Q: What does ML-HSE06 give for CeAsO4 (P3m1)?
A: The estimated band gap is 3.98 eV.